Machine-learning estimates, not calculations

According to estimated HSE06, the complex formed by a sulfur dopant on an oxygen site and an interstitial nickel atom in m-HfO2 (remark: shallow levels aren't counted) has a transition level above valence band (+1/0) of 3.19 eV.

According to ML-predicted HSE06, the complex formed by a selenium dopant on a nitrogen site and an interstitial chromium atom in beta-Si3N4 (space group P6_3/m) (remark: shallow levels aren't counted) has a transition level above valence band (+1/0) of 4.14 eV.